Approximate values: calculated results with some random noise added.

Within the approximate r2SCAN meta-GGA approximation, the segregation energy (from the interior of In0.5Ga0.5As) for the In0.5Al0.5As/In0.5Ga0.5As(001) heterojunction with an interfacial Cl interstitial (1.44×10¹⁴ per cm²) takes the value about -0.20 eV.
For reference, the approximate r2SCAN (VASP, relaxed) shift of the electron barrier for an atom of aluminum inserted among 1 Mo and 5 Si neighbours in a void of the amorphous Mo0.33Si0.67 contact film on Si (sample no. 3, site no. 2) is 0.03 eV.
We consider indium replacing silicon at site 2 (surrounded by 2 Ti and 2 Si) in atomic plane 1 of sample 10 of an amorphous Ti0.50Si0.50 contact on silicon, for which the approximate r2SCAN (VASP, relaxed) segregation energy from the bulk is about -1.6 eV.
For the segregation energy (from the interior of Si0.25Ge0.75) for Sb in place of Ge or Si at the interface of Ge on Si0.25Ge0.75(001) (0.79×10¹⁴ per cm²) (remark: the alloy is an ordered stand-in), the approximate r2SCAN meta-GGA value is 0.00 eV.
The value we adopt for the approximate r2SCAN+rVV10 with HSE06 band edges conduction offset (film less substrate) of R-3m RbNdS2(0001) on P63/mmc WSe2(0001) (remark: 4f levels left out) is 2.68 eV.
Entry for the magnesium–vacancy pair moving on the rhodium sublattice in fcc Rh: approximate r2SCAN meta-GGA activation energy of diffusion = about 3.61 eV.
Method: approximate HSE06 hybrid DFT; property: energy relative to the main interface site (in place of Sb, in the interior of GaSb); structure: InAs on (001) GaSb with P substitution for Sb at the interface (1.33×10¹⁴ per cm²); value: 0.1 eV.
The predicted transition level above valence band (0/-1) for F on C's site next to N on C's site in 4H-SiC (P63mc), using approximate HSE06 hybrid DFT, is 2.7 eV.
The approximate PBE0 prediction for the binding energy (positive if they attract) (W_Hf(0) + v_O(+1) → W_Hf–v_O(+1)) of a defect pair of a tungsten atom occupying a hafnium lattice site and a vacancy on the oxygen sublattice in monoclinic HfO2 is about 0.6 eV.
At the approximate r2SCAN meta-GGA level, the upper bound on the migration barrier (in all three dimensions) for migration of the bromine interstitial in monoclinic HfO2 (singly positive) is about 2.0 eV.
With exchange and correlation described by approximate r2SCAN with HSE06 band edges, the electron barrier for an ErSi contact to Si (110), with segregated Hf (remark: this method failed its lab check; 4f levels left out) is about 0.48 eV.
Approximate r2SCAN+rVV10 with HSE06 band edges | 1L-PdS2/1L-GaSe | electron barrier from the lower sheet into the upper | about -0.23 eV
The approximate r2SCAN meta-GGA value of the partition energy (inside In0.25Ga0.75N less inside GaN) for a substitutional Al impurity (Ga or In site) at the In0.25Ga0.75N/GaN(0001) interface (2.85×10¹⁴ per cm²) is about 0.05 eV.
The approximate r2SCAN meta-GGA prediction for the migration barrier (in all three dimensions) of the oxygen–vacancy pair moving on the carbon sublattice in rock-salt TaC is about 3.06 eV.
System: C2/c Li3TaO4(001) on I4/mmm Sr4P2O(110); functional: approximate r2SCAN+rVV10; work of separation: about 0.82 J/m².
